## Ag3Sb–AlAs (001) interface
ML-r2SCAN with HSE06 band edges results
remark: this method failed a lab check
hole barrier height: 0.91 eV

## ZrMo2–AlGaN2 (000-1) interface
ML-r2SCAN with HSE06 band edges results
remark: this method failed a lab check
hole barrier height: 2.86 eV

## YNi3–6H-SiC (000-1) interface
ML-r2SCAN with HSE06 band edges results
remark: this method failed a lab check
hole barrier height: 1.67 eV

## YRh on diamond(001)
ML-r2SCAN with HSE06 band edges results
remark: this method failed a lab check
hole barrier height: 1.06 eV

## La3In–Ga2AsP (110) interface
ML-r2SCAN with HSE06 band edges results
remark: this method failed a lab check
hole barrier height: 0.86 eV

## IrSn2–InAs (110) interface
ML-r2SCAN with HSE06 band edges results
remark: this method failed a lab check
hole barrier height: 0.58 eV

## AuCu3–AlN (0001) interface
ML-r2SCAN with HSE06 band edges results
remark: this method failed a lab check
hole barrier height: 3.11 eV

## V5Si3–AlN (0001) interface
ML-r2SCAN with HSE06 band edges results
remark: this method failed a lab check
hole barrier height: 3.26 eV

## ZrNi3 on InAlAs2(001)
ML-r2SCAN with HSE06 band edges results
remark: this method failed a lab check
hole barrier height: 0.86 eV

## MgGa2 on Si(110)
ML-r2SCAN with HSE06 band edges results
remark: this method failed a lab check
hole barrier height: 0.51 eV

## Zr5Ge3 on F-terminated diamond(001)
ML-r2SCAN with HSE06 band edges results
remark: this method failed a lab check
hole barrier height: 4.65 eV

## Ru2Si–ZnO (0001) interface
ML-r2SCAN with HSE06 band edges results
remark: this method failed a lab check
hole barrier height: 2.86 eV

## ZrC–Si (110) interface, with As segregated at the interface
ML-r2SCAN with HSE06 band edges results
remark: this method failed a lab check
hole barrier height: 0.77 eV

## ZrZn–F-terminated diamond (111) interface
ML-r2SCAN with HSE06 band edges results
remark: this method failed a lab check
hole barrier height: 4.68 eV

## Pd5In3–AlN (000-1) interface
ML-r2SCAN with HSE06 band edges results
remark: this method failed a lab check
hole barrier height: 1.79 eV

## MnNi3 on β-Ga2O3(010)
ML-r2SCAN with HSE06 band edges results
remark: this method failed a lab check
hole barrier height: 3.35 eV

## Ti3Sb–BAs (001) interface
ML-r2SCAN with HSE06 band edges results
remark: this method failed a lab check
hole barrier height: 0.73 eV

## ZrNi3–GaN (000-1) interface
ML-r2SCAN with HSE06 band edges results
remark: this method failed a lab check
hole barrier height: 2.24 eV

## YC2–AlGaN2 (0001) interface
ML-r2SCAN with HSE06 band edges results
remark: this method failed a lab check
hole barrier height: 3.17 eV

## Ni2Ga3 on AlN(000-1)
ML-r2SCAN with HSE06 band edges results
remark: this method failed a lab check
hole barrier height: 2.86 eV

## YSe on CdS(000-1)
ML-r2SCAN with HSE06 band edges results
remark: this method failed a lab check
hole barrier height: 2.05 eV

## ScB2–GaN (000-1) interface
ML-r2SCAN with HSE06 band edges results
remark: this method failed a lab check
hole barrier height: 3.20 eV

## LaPd3–CdSe (10-10) interface
ML-r2SCAN with HSE06 band edges results
remark: this method failed a lab check
hole barrier height: 1.69 eV

## CaAu5–Ge (111) interface
ML-r2SCAN with HSE06 band edges results
remark: this method failed a lab check
hole barrier height: 0.09 eV